{"compound": "glassy B₀.₄₈Ni₀.₃₈Ta₀.₁₄", "method": "ML-r2SCAN", "remark": "a learned potential made the glass", "density ρ [g cm⁻³]": 9.43}
{"compound": "LiTaTeO₆", "space_group": "P4₂nm", "method": "ML-r²SCANh", "predicted energy gap [eV]": 3.86}
{"compound": "I4/mmm Ca4Bi2O(001) on Fm-3m CaO(100)", "method": "ML-r²SCAN+rVV10 with HSE06 band edges", "valence band lineup (Ca₄Bi₂O measured from CaO) [eV]": 3.36}
{"compound": "AgBePS₄", "space_group": "Amm2", "method": "ML-r2SCAN", "electron band mass [m₀]": 1.02}